Estimated by a model fitted to DFT

Q: What does ML-HSE06 hybrid DFT give for a chlorine–chromium defect pair (Cl_C–Crᵢ) in 4H-silicon carbide (space group P6₃mc)?
A: The E_bind ((Cl_C-Crᵢ)′ from Cl_C′ + Crᵢ×, > 0 is attractive) is 1.54 eV.

Task: estimate the ML-estimated HSE06 hybrid DFT result for a strontium–titanium defect pair (SrHf–TiSi) in hafnium silicate (HfSiO₄) (space group I4₁/amd).
Answer: E_bind (neutral defects, > 0 is attractive) 0.35 eV

Q: What does ML-predicted HSE06 hybrid DFT give for interstitial Cl next to interstitial Mn in diamond-cubic Ge (space group Fd-3m)?
A: The E_bind (neutral defects, > 0 is attractive) is 1.02 eV.

Q: What does ML-HSE06 hybrid DFT give for an arsenic–germanium defect pair (AsO–GeAl) in alpha-alumina?
A: The E_bind ((As_O-Ge_Al)•• from As_O• + Ge_Al•, > 0 is attractive) is 0.2 eV.

Q: What does ML-estimated HSE06 hybrid DFT give for an arsenic–zinc defect pair (AsGa–ZnGa) in β-gallium oxide?
A: The E_bind ((As_Ga-Zn_Ga)• from As_Ga•• + Zn_Ga′, > 0 is attractive) is 1.01 eV.

Q: What does ML-predicted HSE06 hybrid DFT give for a selenium–sodium defect pair (Se_Si–Naᵢ) in diamond cubic silicon (space group Fd3̄m)?
A: The E_bind ((Se_Si-Naᵢ)• from Se_Si× + Naᵢ•, > 0 is attractive) is 0.48 eV.

Q: What does estimated HSE06 hybrid DFT give for an arsenic–vacancy defect pair (AsO–VHf) in monoclinic hafnium oxide (space group P2₁/c)?
A: The E_bind (Fermi level at the host's own trapped hole's level, > 0 is attractive) is 4.65 eV.

Task: estimate the ML-predicted HSE06 hybrid DFT result for an arsenic–lithium defect pair (As_N–Liᵢ) in wurtzite aluminum nitride (space group P6₃mc).
Answer: E_bind ((As_N-Liᵢ)•••• from As_N••• + Liᵢ•, > 0 is attractive) -0.9 eV